Predictions of a model fitted to DFT.

When AlCuSTe (I212121, No. 24) (temperature: 300) is calculated with ML-r²SCAN+rVV10, the mean κ_lat at 300 K with no phonon–isotope scattering (r2SCAN phonon BTE) is 4.2 W/(m·K). We ran ML-DFT (r2SCAN) on the (02-21) Ba3CaN6Tc2 surface (P-3m1, No. 164) and found that its surface energy γ is 0.76 J/m². We ran ML-DFT (r2SCAN) on Ca2N4RbRe (Pmn21, No. 31) (remark: without LO-TO splitting) and found that its highest optical phonon frequency at Γ is 967 1/cm. We ran ML-r²SCAN+rVV10 on Rb3AuO (100) [Pm-3m] grown on CdP2 (110) [Pna21], fit 3 (remark: this method failed a lab check) and found that its interface separation energy is 0.95 J/m².